Surrogate-model predictions

orthorhombic Si2N2O, substitutional Ca on the Si site paired with B on the Si sublattice at nearest-neighbour distance
functional: estimated HSE06
remark: shallow levels aren't counted
+1/0 thermodynamic level (from VBM): 0.65 eV

monoclinic HfO2 (P21/c), beryllium substituting for hafnium paired with magnesium substituting for hafnium
functional: estimated HSE06
remark: shallow levels aren't counted
transition level above valence band (0/-1): 1.44 eV

α-quartz SiO2 (P3221), O_Si-S_O complex
functional: surrogate HSE06
remark: shallow levels aren't counted
transition level for +1/0 relative to the VBM: 2.07 eV

zinc-blende ZnS, Mo on Zn's site next to Si on Zn's site
functional: ML-predicted HSE06
remark: shallow levels aren't counted
+2/+1 ionization level above the VBM: 2.28 eV

wurtzite GaN (P63mc), nearest-neighbour configuration of Sn occupying one Ga site and the Cu interstitial
functional: ML-predicted HSE06
remark: shallow levels aren't counted
transition level above valence band (+2/0): 2.52 eV

4H-SiC, S_C substitutional defect and Fe at an interstitial site side by side
functional: ML-HSE06
remark: shallow levels aren't counted
transition level above valence band (+1/0): 2.56 eV

zinc-blende InP (F-43m), Na_In-Sn_In pair
functional: estimated HSE06
remark: shallow levels aren't counted
0/-1 ionization level above the VBM: 0.15 eV

bulk 2H-MoS2, Mg on the Mo sublattice as a nearest neighbour of a single Se atom replacing S
functional: estimated HSE06
remark: shallow levels aren't counted
-2/-3 level relative to the VBM: 1.05 eV

theta-Al2O3, substitutional Nb on the Al site directly beside the N-on-O substitution
functional: ML-predicted HSE06
remark: shallow levels aren't counted
ε(0/-1) above the valence band maximum: 5.33 eV

HfZrO4 (Pc), complex of Lu on the Zr sublattice and H at an interstitial site at nearest-neighbour separation, an ordered alloy
functional: ML-HSE06
remark: shallow levels aren't counted
ε(+1/0) above the valence band maximum: 0.46 eV

zinc-blende GaP (F-43m), Li on Ga's site next to Mg on Ga's site
functional: ML-predicted HSE06
remark: shallow levels aren't counted
-2/-3 charge-state transition energy above the VBM: 1.09 eV

MgO (Fm-3m), Be on Mg's site next to C on Mg's site
functional: surrogate HSE06
remark: shallow levels aren't counted
transition level above valence band (0/-1): 5.34 eV

zinc-blende GaAs, Y on the Ga sublattice as a nearest neighbour of Si at a site normally held by As
functional: ML-HSE06
remark: shallow levels aren't counted
location of ε(0/-1) above the valence band edge: 0.24 eV

β-Ga2O3, Ga monovacancy and Ca substituting for Ga on neighbouring sites
functional: ML-HSE06
remark: shallow levels aren't counted
-3/-4 level, VBM-referenced: 2.6 eV

rhombohedral perovskite LaAlO3, V_La vacancy beside Zn on the Al site
functional: ML-estimated HSE06
remark: shallow levels aren't counted
energy of the -2/-3 transition above the valence band top: 1.22 eV

bulk hexagonal BN, O on N's site next to P on B's site
functional: ML-HSE06
remark: shallow levels aren't counted
transition level above valence band (0/-1): 3.62 eV

wurtzite AlN, nearest-neighbor pair of a N_i interstitial and substitutional Sb on the Al sublattice
functional: surrogate HSE06
remark: shallow levels aren't counted
energy of the +1/-1 transition above the valence band top: 3.66 eV

monoclinic ZrO2, nearest-neighbor pair of a Be_i interstitial and a Se atom occupying an O site
functional: surrogate HSE06
remark: shallow levels aren't counted
(0/-2) level measured from the valence band maximum: 5.07 eV

wurtzite BeO, Mg atom occupying a Be site paired with an extra, interstitial Cu atom
functional: surrogate HSE06
remark: shallow levels aren't counted
energy of the +1/-1 transition above the valence band top: 7.1 eV

rutile GeO2 (P42/mnm), Se on O's site next to a vacancy of O
functional: estimated HSE06
remark: shallow levels aren't counted
E(+2/0) − E_VBM: 2.7 eV

wurtzite ZnO (P63mc), complex of substitutional Ga on the Zn sublattice and Sb replacing a Zn atom
functional: ML-HSE06
remark: shallow levels aren't counted
transition level above valence band (+4/+3): 1.11 eV

fluorite CeO2, Sr atom occupying a Ce site beside a Mg_Ce substitution
functional: surrogate HSE06
remark: shallow levels aren't counted
transition level above valence band (-1/-2): 1.15 eV

germanium, nearest-neighbor pair of an extra, interstitial N atom and Sn in place of one Ge atom
functional: estimated HSE06
remark: shallow levels aren't counted
ε(+1/0) referenced to the valence band edge: 0.29 eV

beta-Si3N4, substitutional Se on the N site adjacent to Al on the Si sublattice
functional: estimated HSE06
remark: shallow levels aren't counted
E(+1/0) − E_VBM: 0.22 eV

zircon (ZrSiO4), K_Si substitutional defect with Y substituting for Zr as its nearest neighbour
functional: surrogate HSE06
remark: shallow levels aren't counted
ε(-2/-3) − E_V: 2.92 eV

rutile TiO2, S substituting for O in the first coordination shell of Nb at a site normally held by Ti
functional: ML-HSE06
remark: shallow levels aren't counted
transition level above valence band (+3/+1): 1.49 eV

diamond cubic Si, N occupying one Si site directly beside the Na_i defect
functional: ML-estimated HSE06
remark: shallow levels aren't counted
+1/0 ionization level above the VBM: 0.07 eV

bixbyite Sc2O3, tin replacing a scandium atom paired with a scandium vacancy
functional: ML-HSE06
remark: shallow levels aren't counted
transition level above valence band (+2/+1): 0.65 eV

zinc-blende SiGe, single Ge atom replacing Si adjacent to substitutional Ni on the Si site, an ordered alloy
functional: ML-estimated HSE06
remark: shallow levels aren't counted
location of ε(+1/0) above the valence band edge: 0.07 eV

fluorite CaF2, Al on Ca's site next to C on F's site
functional: surrogate HSE06
remark: shallow levels aren't counted
ε(-1/-2) above the valence band maximum: 9.34 eV

C (Fd-3m), complex of germanium at a carbon site and selenium on the carbon site
functional: ML-estimated HSE06
remark: shallow levels aren't counted
transition level above valence band (+1/0): 3.25 eV

2H-WSe2, complex of substitutional Ba on the W sublattice and Mg in place of one W atom
functional: surrogate HSE06
remark: shallow levels aren't counted
thermodynamic -1/-2 level above the valence band: 0.9 eV